Properties predicted by machine learning for known or invented materials (not first-principles results)

CeTh2O6 (P-3m1)
functional: ML-r2SCAN+U
remark: without LO-TO splitting
highest zone-center phonon: 559 cm⁻¹

Pt4AgMg (Cm), (12-1) surface
functional: ML-RPBE
adsorption energy of H by RPBE: -0.50 eV

I4/mmm Y2BiO2(001) on F-43m SiC(110)
functional: ML-r2SCAN+rVV10
remark: this method failed a lab check
work of separation: 2.92 J/m²

Ca8Sn4MoW3O24 (P-1)
functional: ML-r2SCAN+U
electron effective mass: 2.64 electron masses

La2Mo3O12 (lanthanum(III) molybdate) (C2/c)
functional: ML-r2SCAN+U
remark: without LO-TO splitting
highest zone-center phonon: 941 cm⁻¹

amorphous As17Ge7Se15Si16Te45
functional: ML-r2SCAN+D3
remark: a learned potential made the glass
formation energy: -0.01 eV/atom

bilayer MoMnSO6
functional: ML-r2SCAN+rVV10
remark: this method failed a lab check
work of separation: 0.409 J/m²

Mn2InCr3S8 (R-3m)
functional: ML-DFT (r2SCAN)
formation energy: -1.07 eV per atom

AlAsSb (Sb content 25%)–In0.3125Al0.6875As0.875P0.125 heterointerface on GaSb(110)
functional: ML-HSE06 + SOC
remark: this method failed a lab check
hole barrier from the first layer into the second: 0.11 eV

Si4ON3 (Pm-3m), nitrogen–oxygen anti-site defect pair, charge: 0
functional: ML-DFT (r2SCAN)
energy to exchange two nearby atoms: -0.63 eV

In(001) (I4/mmm)/Ba3As14(001) (P21/c) junction
functional: ML-r2SCAN+rVV10
remark: this method failed a lab check
work of separation: 0.45 J/m²

Ge/Zn0.75Cd0.25Se on GaAs0.8125Sb0.1875(110)
functional: ML-HSE06 + SOC
remark: this method failed a lab check
electron barrier from the first layer into the second: 0.06 eV

H32C5N15O2 (I4)
functional: ML-r2SCAN+rVV10
hole mass: 19.5 m_e

Sn(100)/aluminium diboride-type MgB2(10−11) interface
functional: ML-r2SCAN+rVV10
remark: this method failed a lab check
work of separation: 1.52 J/m²

Ba(110)/anti-anatase-type Mo2N(100) interface
functional: ML-r2SCAN+rVV10
remark: this method failed a lab check
work of separation: 1.74 J/m²

CaMoO4(001) (I41/a) with a GaP(110) (F-43m) overlayer, lattice match 3
functional: ML-r2SCAN+rVV10 with HSE06 band edges
valence offset (film less substrate): 3.48 eV